The V_S defect in Zn3MnS4 (space group P-4m2) was studied in an ML model of the study of a defect (r2SCAN, against HSE06's band edges) (remark: further charges may be stable), where its defect's formation energy in mid-gap, under the growth that favours it equals 2.23 eV.
The Mo_As defect in ZnSnAsP (space group I2_12_12_1) (in the growth regime where the defect forms most readily) was studied in ML-r2SCAN+rVV10 with HSE06 band edges (remark: further charges may be stable), where its formation energy with Fermi level in mid gap equals 3.01 eV.
The Cl_Te defect in molybdenum ditelluride (space group P6_3/mmc) (in the growth regime where the defect forms most readily) was studied in ML-r2SCAN+rVV10 with HSE06 band edges (remark: further charges may be stable), where its formation energy with Fermi level in mid gap equals 1.07 eV.
F on Te's site in MgCdTeSe (space group R3m) (in the growth that favours it most) was studied in ML-r2SCAN+rVV10 with HSE06 band edges (remark: further charges may be stable), where its formation energy with Fermi level in mid gap equals 1.71 eV.
Within an ML model of the study of a defect (r2SCAN+rVV10, against HSE06's band edges), Mo on As's site in AsS2 (space group P21) (remark: further charges may be stable) is found to have a defect's formation energy in mid-gap, under the growth that favours it of 2.88 eV.
Within ML-r2SCAN+rVV10 with HSE06 band edges, the Sr_i defect in K2Sr6Zn3Sb2S13 (space group Cc) (in the growth regime where the defect forms most readily) (remark: further charges may be stable) is found to have a formation energy with Fermi level in mid gap of 3.03 eV.
N on O's site in Ba3ZnNb2O9 (space group P-3m1) (in the growth that favours it most) was studied in ML-r2SCAN with HSE06 band edges (remark: further charges may be stable), where its formation energy with Fermi level in mid gap equals 1.88 eV.
The Si_P defect in IrSbP (space group P2_1/c) (in the growth regime where the defect forms most readily) was studied in ML-r2SCAN with HSE06 band edges (remark: further charges may be stable), where its formation energy with Fermi level in mid gap equals 0.30 eV.
The H_i defect in Hg2Ge2AsP3 (space group C2) (in the growth regime where the defect forms most readily) was studied in ML-r2SCAN with HSE06 band edges (remark: further charges may be stable), where its formation energy with Fermi level in mid gap equals 1.02 eV.
The B_i defect in TbErAg2Se4 (space group Cmm2) (in the growth regime where the defect forms most readily) was studied in ML-r2SCAN with HSE06 band edges (remark: further charges may be stable), where its formation energy with Fermi level in mid gap equals 3.77 eV.
The Np_i defect in AlNpO4 (space group C2/m) (in the growth regime where the defect forms most readily) was studied in ML-r2SCAN with HSE06 band edges (remark: further charges may be stable), where its formation energy with Fermi level in mid gap equals 3.24 eV.
S on O's site in LaAlO3 (space group R-3c) (in the growth that favours it most) was studied in ML-r2SCAN with HSE06 band edges (remark: further charges may be stable), where its formation energy with Fermi level in mid gap equals 3.21 eV.
The V_S defect in Ag2In2TeS3 (space group C2) (in the growth regime where the defect forms most readily) was studied in ML-r2SCAN with HSE06 band edges (remark: further charges may be stable), where its formation energy with Fermi level in mid gap equals 1.21 eV.
Within ML-r2SCAN with HSE06 band edges, the H_i defect in KCrP2Se4S3 (space group C2) (in the growth regime where the defect forms most readily) (remark: further charges may be stable) is found to have a formation energy with Fermi level in mid gap of 1.44 eV.
P on Si's site in Cu2CdSiTe4 (space group I-42m) (in the growth that favours it most) was studied in ML-r2SCAN+rVV10 with HSE06 band edges (remark: further charges may be stable), where its formation energy with Fermi level in mid gap equals 1.77 eV.
Within ML-r2SCAN with HSE06 band edges, the N_O defect in Al2SnO5 (space group P2_1/c) (in the growth regime where the defect forms most readily) (remark: further charges may be stable) is found to have a formation energy with Fermi level in mid gap of 3.24 eV.
Within ML-r2SCAN with HSE06 band edges, the Zn_Te defect in Ca9Mg3ZnHg3Te16 (space group P-3m1) (in the growth regime where the defect forms most readily) (remark: further charges may be stable) is found to have a formation energy with Fermi level in mid gap of 2.50 eV.
The F_O defect in tantalum pentoxide (space group Cm) (in the growth regime where the defect forms most readily) was studied in ML-r2SCAN with HSE06 band edges (remark: further charges may be stable), where its formation energy with Fermi level in mid gap equals -0.91 eV.
Within ML-r2SCAN+rVV10 with HSE06 band edges, the F_Se defect in AgBSe2 (space group C2/c) (in the growth regime where the defect forms most readily) (remark: further charges may be stable) is found to have a formation energy with Fermi level in mid gap of 1.75 eV.
The Li_Zn defect in zinc thiogallate (space group I-4) (in the growth regime where the defect forms most readily) was studied in ML-r2SCAN with HSE06 band edges (remark: further charges may be stable), where its formation energy with Fermi level in mid gap equals 0.09 eV.
The F_Se defect in NaAcSe2 (space group C2/m) was studied in an ML model of the study of a defect (r2SCAN+rVV10, against HSE06's band edges, with one trapped carrier's self-interaction removed) (remark: further charges may be stable), where its defect's formation energy in mid-gap, under the growth that favours it equals 0.04 eV.
The Cl_O defect in BiCuW2O8 (space group P-1) (in the growth regime where the defect forms most readily) was studied in ML-r2SCAN with HSE06 band edges (remark: further charges may be stable), where its formation energy with Fermi level in mid gap equals 2.21 eV.
The Co_i defect in strontium titanate (space group Pm-3m) was studied in an ML model of the study of a defect (r2SCAN, against HSE06's band edges) (remark: further charges may be stable), where its defect's formation energy in mid-gap, under the growth that favours it equals 1.82 eV.
The Cu_i defect in N2S3O2 (space group C2/c) was studied in an ML model of the study of a defect (r2SCAN+rVV10, against HSE06's band edges) (remark: further charges may be stable), where its defect's formation energy in mid-gap, under the growth that favours it equals 1.50 eV.
Nd on Ba's site in BaCa(ZrO3)2 (space group P21/m) (in the growth that favours it most) was studied in ML-r2SCAN with HSE06 band edges (remark: further charges may be stable), where its formation energy with Fermi level in mid gap equals -1.51 eV.
Within ML-r2SCAN with HSE06 band edges, O vacancy in La2Mo3O12 (space group P-421m) (in the growth that favours it most) (remark: further charges may be stable) is found to have a formation energy with Fermi level in mid gap of 0.82 eV.
Within ML-r2SCAN with HSE06 band edges, Ge on Te's site in Nb3Sb2Te5 (space group I-43m) (in the growth that favours it most) (remark: further charges may be stable) is found to have a formation energy with Fermi level in mid gap of 1.30 eV.
Within ML-r2SCAN+rVV10 with HSE06 band edges, the V_Te defect in Mg2Zn2Te3S (space group C2) (in the growth regime where the defect forms most readily) (remark: further charges may be stable) is found to have a formation energy with Fermi level in mid gap of 2.54 eV.
The S_i defect in LaY2InS5 (space group C2/m) (in the growth regime where the defect forms most readily) was studied in ML-r2SCAN with HSE06 band edges (remark: further charges may be stable), where its formation energy with Fermi level in mid gap equals 1.03 eV.
Within ML-r2SCAN with HSE06 band edges, the P_Li defect in LiBaP (space group P6_3/mmc) (in the growth regime where the defect forms most readily) (remark: further charges may be stable) is found to have a formation energy with Fermi level in mid gap of 1.40 eV.
The Li_Mg defect in MgGaF5 (space group C222_1) (in the growth regime where the defect forms most readily) was studied in ML-r2SCAN with HSE06 band edges (remark: further charges may be stable), where its formation energy with Fermi level in mid gap equals -0.17 eV.
The Ga_Be defect in Na3BeZn2As3 (space group P-1) (in the growth regime where the defect forms most readily) was studied in ML-r2SCAN with HSE06 band edges (remark: further charges may be stable), where its formation energy with Fermi level in mid gap equals 0.72 eV.